Machine-learning estimates, not calculations

diamond-cubic C in Fd-3m, diffusion of C-site vanadium via C vacancies, 2- charge state by estimated r2SCAN → migration barrier 6.61 eV